Learned estimates of DFT results (not simulated directly):

We ran ML-r2SCAN+rVV10 on non-crystalline Si0.58Al0.2B0.17Ba0.05O1.49N0.18 (remark: a learned potential made the glass) and found that its energy of formation ΔE_f is -2.72 eV atom⁻¹.
We ran ML-r2SCAN+rVV10 on non-crystalline Hf0.53Al0.24Si0.23O1.41N0.31 (remark: a learned potential made the glass) and found that its energy of formation ΔE_f is -3.04 eV atom⁻¹.
When amorphous Ti59La30Ta11 oxide is calculated with ML-r2SCAN+rVV10 (remark: a learned potential made the glass), the energy of formation ΔE_f is -3.48 eV atom⁻¹.
When non-crystalline S84Ag10Te6 is calculated with ML-r2SCAN+rVV10 (remark: a learned potential made the glass), the energy of formation ΔE_f is 0.13 eV atom⁻¹.
We ran ML-r2SCAN+rVV10 on amorphous S40Ge48Se12 (remark: a learned potential made the glass) and found that its energy of formation ΔE_f is -0.15 eV atom⁻¹.
When amorphous Zr10Se61Te29 is calculated with ML-r2SCAN+rVV10 (remark: a learned potential made the glass), the energy of formation ΔE_f is -0.17 eV atom⁻¹.
When non-crystalline B46Ni41Ta13 is calculated with ML-r²SCAN (remark: a learned potential made the glass), the energy of formation ΔE_f is -0.21 eV atom⁻¹.
When amorphous Sb37As18Ge16Se29 is calculated with ML-r2SCAN+rVV10 (remark: a learned potential made the glass), the energy of formation ΔE_f is -0.01 eV atom⁻¹.